Surrogate-model predictions

According to ML-predicted hybrid DFT (HSE06), a vacancy of Hf next to a vacancy of Hf in monoclinic HfO2 (P21/c) has a binding energy for V_Hf⁻² + V_Hf⁻² ⇌ (V_Hf-V_Hf)⁻⁴ (positive means attraction) of 1.39 eV.
According to ML-hybrid DFT (HSE06), Mn on Ga's site next to Nb on Ga's site in wurtzite GaN (P63mc) has a binding energy for Fermi energy at the conduction band edge (positive means attraction) of 0.37 eV.
According to surrogate hybrid DFT (HSE06), Sn_Al–Zr_Al in α-Al2O3 (R-3c, No. 167) has a binding energy for Sn_Al⁺¹ + Zr_Al⁺¹ ⇌ (Sn_Al-Zr_Al)⁺² (positive means attraction) of -0.39 eV.
At the ML-predicted hybrid DFT (HSE06) level, Mg on Si's site next to Se on O's site in Si2N2O (Cmc21) shows a binding energy for Mg_Si⁰ + Se_O⁺¹ ⇌ (Mg_Si-Se_O)⁺¹ (positive means attraction) of 3.47 eV.
At the ML-estimated hybrid DFT (HSE06) level, P_Sb–Zr_Ga in zinc-blende GaSb shows a binding energy for Fermi energy at the conduction band edge (positive means attraction) of 0.23 eV.
At the surrogate hybrid DFT (HSE06) level, As_N–La_Al in w-AlN shows a binding energy for As_N⁰ + La_Al⁰ ⇌ (As_N-La_Al)⁰ (positive means attraction) of -0.07 eV.
According to ML-predicted hybrid DFT (HSE06), B_La–V_O in rhombohedral AlLaO3 (R-3c, No. 167) has a binding energy for B_La⁻³ + V_O⁰ ⇌ (B_La-V_O)⁻³ (positive means attraction) of 0.68 eV.
At the ML-predicted hybrid DFT (HSE06) level, C_O–F_O in rutile GeO2 shows a binding energy for C_O⁻² + F_O⁺¹ ⇌ (C_O-F_O)⁻¹ (positive means attraction) of 1.41 eV.
According to estimated hybrid DFT (HSE06), Mg_Hf–Si_Zr in ordered Hf0.5Zr0.5O2 (Pc, No. 7) (long-range-ordered alloy) has a binding energy for Mg_Hf⁰ + Si_Zr⁺¹ ⇌ (Mg_Hf-Si_Zr)⁺¹ (positive means attraction) of 1.18 eV.
According to ML-predicted hybrid DFT (HSE06), Ga on Zr's site next to a vacancy of Zr in monoclinic ZrO2 (P21/c) has a binding energy for Ga_Zr⁻¹ + V_Zr⁰ ⇌ (Ga_Zr-V_Zr)⁻¹ (positive means attraction) of 0.65 eV.
At the ML-hybrid DFT (HSE06) level, Ta_Zn–Ta_Zn in ZnGaInO4 (P2/m, No. 10) (long-range-ordered alloy) shows a binding energy for Ta_Zn⁺³ + Ta_Zn⁺³ ⇌ (Ta_Zn-Ta_Zn)⁺⁶ (positive means attraction) of -1.93 eV.
At the surrogate hybrid DFT (HSE06) level, B_W–S_Se in 2H-WSe2 (P63/mmc, No. 194) shows a binding energy for Fermi energy at mid-gap (positive means attraction) of 0.04 eV.